Rough figures, taken from calculations and perturbed at random

According to approximate HSE06, a single Ni interstitial and As substituting for Si side by side in diamond cubic Si in Fd-3m has a pair binding energy for a Fermi level at the valence band's top of 0.22 eV.

At the approximate HSE06 level, Si on Ga's site next to a vacancy of N in wurtzite GaN shows an association energy for Si_Ga(+1) + v_N(+1) → Si_Ga–v_N(+2) of -1.09 eV.

According to approximate HSE06, the Lu_Hf-S_O pair in monoclinic HfO2 (remark: the host may rearrange around Lu_Hf–S_O(+5); Lu_Hf–S_O(+5) may not be converged; a level of Lu_Hf–S_O may be missing) has a ε(+5/+3) above the valence band maximum of 1.27 eV.

According to approximate HSE06, a complex of substitutional boron on the silicon sublattice and a Ge_Si substitution in 4H-SiC has a charge-neutral pair binding energy of 0.17 eV.

According to approximate HSE06, Sr on the Zr sublattice paired with the Sr_Zr substitutional defect at nearest-neighbour distance in monoclinic ZrO2 (remark: the host may rearrange around Sr_Zr–Sr_Zr(0); the host may rearrange around Sr_Zr(0)) has a binding energy, neutral complex from neutral partners of 1.29 eV.